# Output of a DFT surrogate for real and hypothetical materials (not first-principles results)

Calculations on hexagonal BiNb7O19 (P6322) with ML-r2SCAN shifted to the HSE06 gap yield a double refraction for 589 nm light of 0.053.
Calculations on rhombohedral C21H15BiO6 (R3) with ML-r2SCAN+rVV10 shifted to the HSE06 gap yield a double refraction for 589 nm light of 0.152.
With ML-r2SCAN shifted to the HSE06 gap, we obtain for monoclinic Li2(OH)Cl (P21/m) a double refraction for 589 nm light of 0.0161.
Calculations on hexagonal Cs3Ta2Br9 (P63/mmc) with ML-r2SCAN+rVV10 shifted to the HSE06 gap yield a double refraction for 589 nm light of 0.210.
With ML-r2SCAN+rVV10 shifted to the HSE06 gap, we obtain for Cs2CuBr4 (I-42m) a double refraction for 589 nm light of 0.30.
With ML-r2SCAN+U+rVV10 shifted to the HSE06 gap, we obtain for monoclinic RbSrMnCl6 (C2) a double refraction for 589 nm light of 0.241.
With ML-r2SCAN+rVV10 shifted to the HSE06 gap, we obtain for orthorhombic NpP2S7 (Fddd) a double refraction for 589 nm light of 0.26.
With ML-r2SCAN+U shifted to the HSE06 gap, we obtain for monoclinic La2FePO6 (C2/m) a double refraction for 589 nm light of 0.070.